Crystal & Theory & Remark & Interface separation energy [J/m^2] \\
\hline
film of Rh(111) on litharge-structured SnO(001) & ML-r²SCAN+rVV10 & this method failed a lab check & 2.26 \\
film of Pt(111) on rock salt-structured HfN(110) & ML-r²SCAN+rVV10 & this method failed a lab check & 4.60 \\
film of Be(0001) on W-terminated tungsten carbide-structured WC(0001) & ML-r²SCAN+rVV10 & this method failed a lab check & 4.52 \\
film of Cu3Au(111) on Sc-terminated aluminium diboride-structured ScB2(11−21) & ML-r²SCAN+rVV10 & this method failed a lab check & 2.46 \\
film of TiN(001) on Ti-terminated tetragonal perovskite-structured PbTiO3(100) & ML-r²SCAN+rVV10 & this method failed a lab check & 1.94 \\
TiN(001) on Sc-ended ScB2(0001) (aluminium diboride structure) & ML-r²SCAN+rVV10 & this method failed a lab check & 2.27 \\
film of Pt3Sn(111) on anti-rutile-structured Ti2N(101) & ML-r²SCAN+rVV10 & this method failed a lab check & 3.62 \\
Pd(111) on N-ended Ta2N(−12−11) (ε-Fe2N structure) & ML-r²SCAN+rVV10 & this method failed a lab check & 3.90 \\
film of Cu(001) on Si-terminated caesium chloride-structured RuSi(111) & ML-r²SCAN+rVV10 & this method failed a lab check & 3.01 \\
film of Zn(0001) on wolframite-structured ZnWO4(010) & ML-r²SCAN+rVV10 & this method failed a lab check & 0.50 \\
film of Al(111) on anti-anatase-structured Mo2N(001) & ML-r²SCAN+rVV10 & this method failed a lab check & 2.82 \\
Pb(001) on IrSi(011) (MnP structure) & ML-r²SCAN+rVV10 & this method failed a lab check & 1.49 \\
film of Sr(111) on orthorhombic perovskite-structured YAlO3(001) & ML-r²SCAN+rVV10 & this method failed a lab check & 1.17 \\
Ag(001) on BaWO4(101) (scheelite structure) & ML-r²SCAN+rVV10 & this method failed a lab check & 0.44 \\
Sc(0001) on MgWO4(−111) (wolframite structure) & ML-r²SCAN+rVV10 & this method failed a lab check & 3.39 \\
film of La(111) on lithium metasilicate-structured Li2SiO3(100) & ML-r²SCAN+rVV10 & this method failed a lab check & 0.72 \\